amorphous Zn55Hf45 oxynitride with 50% N
functional: ML-r²SCAN+rVV10
remark: a learned potential made the glass
density (d): 8.00 g/cc

amorphous Te69P31 oxide
functional: ML-r²SCAN+rVV10
remark: a learned potential made the glass
density (d): 4.86 g/cc